- Rb2UNp2S6 (No. 12): ML-HSE predicted band gap 1.9 eV
- Na3Ti3TaSi2O14 (No. 150): ML-HSE predicted band gap 4.9 eV